Machine-learning estimates, not calculations

Calculations on a nearest-neighbor pair of titanium at a zinc site and a magnesium atom occupying a gallium site in InGaZnO4 (P2/m) (an ordered alloy) with ML-predicted HSE06 yield a binding energy (positive if they attract) (Mg_Ga(-1) + Ti_Zn(+2) → Mg_Ga–Ti_Zn(+1)) of 0.77 eV. With surrogate HSE06, we obtain for the Cl_O-Se_O complex in monoclinic Ga2O3 an energy lowering upon pairing, Cl_O(+1) + Se_O(+2) → Cl_O–Se_O(+3) of -0.4 eV. Calculations on Nb on Mo's site next to Si on S's site in bulk 2H-MoS2 with surrogate HSE06 yield a pair binding energy at total charge 0 of 0.22 eV. Calculations on the +1 state of the interstitial Pd atom in AlN (wurtzite) with estimated HSE06 yield a migration barrier of 1.09 eV. With ML-estimated HSE06, we obtain for a nearest-neighbor pair of a lithium atom at an interstitial site and a missing nitrogen atom in β-Si3N4 (P63/m) (remark: shallow levels aren't counted) a transition level above valence band (+2/0) of 1.82 eV. With ML-estimated HSE06, we obtain for H at an interstitial site adjacent to the V_O defect in α-quartz SiO2 (remark: shallow levels aren't counted) a +3/+1 ionization level above the VBM of 1.3 eV. With surrogate HSE06, we obtain for the nearest-neighbour configuration of an extra O atom between lattice sites and an interstitial Co atom in silicon (remark: shallow levels aren't counted) a +1/0 ionization level above the VBM of 1.11 eV. With estimated r2SCAN, we obtain for S_O + V_O complex with charge +2 in ZrO2 (P42/nmc) (tetragonal) a diffusion barrier of 1.58 eV.